Properties predicted by machine learning for known or invented materials

[ML-r²SCAN+rVV10] CaGeSe2 (R-3m): effective hole mass parallel to the ab plane = 0.54 m_e
[ML-r²SCAN+rVV10] sodium lead yttrium bromide (NaPbYBr6) (P-31c): effective hole mass parallel to the ab plane = 1.43 m_e
[ML-r²SCAN+U] calcium aluminum oxide (CaAlO3) (P6_3cm): effective hole mass parallel to the ab plane = 6.3 m_e
[ML-r2SCAN] silver magnesium zirconium sulfide (Ag2MgZrS4) (I-4): effective hole mass parallel to the ab plane = 2.46 m_e
[ML-r2SCAN] Li12Na4TeS7 (P-3m1): effective hole mass parallel to the ab plane = 0.73 m_e
[ML-r2SCAN] strontium gold chloride (SrAu2Cl8) (I422): effective hole mass parallel to the ab plane = 3.7 m_e
[ML-r²SCAN+U] bismuth nickel scandium oxide (BiNi2ScO6) (R3): effective hole mass parallel to the ab plane = 6.7 m_e
[ML-r²SCAN+U] La3Sr5O12Cl (P6_3): effective hole mass parallel to the ab plane = 6.7 m_e
[ML-r²SCAN+U] RbNaUCl6 (P-31c): effective hole mass parallel to the ab plane = 34 m_e
[ML-r2SCAN] gadolinium copper oxide (GdCu2O4) (I4_1/a): effective hole mass parallel to the ab plane = 8.6 m_e
[ML-r2SCAN] barium calcium titanium oxide (Ba2CaTi3O9) (P4/mmm): effective hole mass parallel to the ab plane = 1.77 m_e
[ML-r²SCAN+rVV10] CsKTl2Te2 (P4mm): effective hole mass parallel to the ab plane = 0.59 m_e
[ML-r²SCAN+U] strontium gallium vanadium oxide (Sr2GaV3O8) (R-3): effective hole mass parallel to the ab plane = 10.4 m_e
[ML-r2SCAN] HoLaO2Po (I4mm): effective hole mass parallel to the ab plane = 0.280 m_e
[ML-r2SCAN] Sr4Ru3SiO12 (R-3m): effective hole mass parallel to the ab plane = 3.6 m_e
[ML-r2SCAN] magnesium bismuth ruthenium oxide (MgBiRuO6) (P-31c): effective hole mass parallel to the ab plane = 4.2 m_e
[ML-r²SCAN+U] rubidium chromium tin oxide (Rb2CrSnO6) (P4/mmm): effective hole mass parallel to the ab plane = 2.27 m_e
[ML-r2SCAN] Sr3ZnTa2O9 (P-3m1): effective hole mass parallel to the ab plane = 1.48 m_e
[ML-r2SCAN] SrCaO2 (I-42d): effective hole mass parallel to the ab plane = 4.0 m_e
[ML-r2SCAN] GaZnBO4 (R3): effective hole mass parallel to the ab plane = 6.5 m_e
[ML-r2SCAN] BaZr(BO3)2 (R-3): effective hole mass parallel to the ab plane = 1.79 m_e
[ML-r²SCAN+rVV10] SnRb2IH3 (I4mm): effective hole mass parallel to the ab plane = 0.35 m_e
[ML-r²SCAN+U] strontium manganese tin oxide (SrMnSn2O6) (P4_2mc): effective hole mass parallel to the ab plane = 4.7 m_e
[ML-r²SCAN+U] Ca2Fe7O12 (I41/amd): effective hole mass parallel to the ab plane = 4.0 m_e